Machine-learning estimates, not calculations

{"formula": "NdZn (110)/GdVO4 (110) stack", "xc": "ML-estimated r2SCAN+rVV10", "remark": "this method failed a lab check: work of separation", "work of interfacial separation [J m-2]": 1.62}